Machine-learning estimates, not calculations

Formula; Symmetry; Case; Functional; Remark; Result
β-Ga2O3; C2/m; Nb on Ga's site next to O on Ga's site; surrogate HSE06; shallow levels aren't counted; (+1/0) defect level above the top of the valence band 2.82 eV
wurtzite gallium mononitride; -; N-Re pair (N_i–Re_Ga); ML-estimated HSE06; shallow levels aren't counted; (+1/0) defect level above the top of the valence band 2.34 eV
cubic Sc2O3; Ia-3; Sc on O's site next to Se on O's site; estimated HSE06; shallow levels aren't counted; (+5/+3) defect level above the top of the valence band 2.28 eV
3C-carborundum; F-43m; S-Pt pair (S_C–Pt_C); estimated HSE06; shallow levels aren't counted; (+1/0) defect level above the top of the valence band 1.49 eV